# Properties predicted by machine learning for possibly hypothetical materials (not simulated directly)

1. Os dissolved in Ni at 450 K: ML-r2SCAN free energy of segregation to grain boundaries -0.2 eV
2. Tc dissolved in Ru at 400 K: ML-r2SCAN free energy of segregation to grain boundaries -0.1 eV
3. Se dissolved in Ir at 500 K: ML-r2SCAN free energy of segregation to grain boundaries -1.4 eV
4. Sn solute in hcp Co at 650 K: ML-r2SCAN free energy of segregation to grain boundaries -0.6 eV
5. K dissolved in Ru at 700 K: ML-r2SCAN free energy of segregation to grain boundaries -1.7 eV
6. Hf dissolved in Ti at 800 K: ML-r2SCAN free energy of segregation to grain boundaries -0.1 eV
7. Cr in Ag at 600 K: ML-r2SCAN free energy of segregation to grain boundaries 0.0 eV
8. In solute in hcp Co at 550 K: ML-r2SCAN free energy of segregation to grain boundaries -0.6 eV
9. I in hcp Co at 500 K: ML-r2SCAN free energy of segregation to grain boundaries -1.2 eV
10. Be dissolved in Al at 550 K: ML-r2SCAN free energy of segregation to grain boundaries -0.4 eV
11. Sb dissolved in Ir at 850 K: ML-r2SCAN free energy of segregation to grain boundaries -1.0 eV
12. Os dissolved in Mo at 900 K: ML-r2SCAN free energy of segregation to grain boundaries -0.9 eV